Approximate values from a learned model for possibly hypothetical materials.

## Sr3HfZr2Sc6Ta6N22 (R3m)
ML-r2SCAN results
remark: without LO-TO splitting
top zone-centre optical mode: 803 cm-1

## Ba16PbPt7O24 (barium lead platinum oxide) (Amm2, no. 38)
ML-r²SCAN+U results
remark: without LO-TO splitting
top zone-centre optical mode: 628 cm-1

## Gd4Dy6Sn5Se5 (gadolinium dysprosium tin selenide) (P4mm, no. 99)
ML-r2SCAN results
remark: without LO-TO splitting
top zone-centre optical mode: 188 cm-1

## YScSi2O7 (P21)
ML-r2SCAN results
remark: without LO-TO splitting
top zone-centre optical mode: 1073 cm-1